trigonal W2Mo4Mg3Na15O28 [P3m1], (11-20) facet, from the bulk band edges / ML-HSE06 / ionization potential (IP) 3.57 eV
orthorhombic CrSc2N4 [Pnma], (100) facet, from the bulk band edges / ML-HSE06 / ionization potential (IP) 5.63 eV
tetragonal AgCsTe [P4/nmm], (111) facet, from the bulk band edges / ML-HSE06 / ionization potential (IP) 3.90 eV
orthorhombic Hf2CdSrO6 [Pmc21], (110) facet, from the bulk band edges / ML-HSE06 / ionization potential (IP) 6.87 eV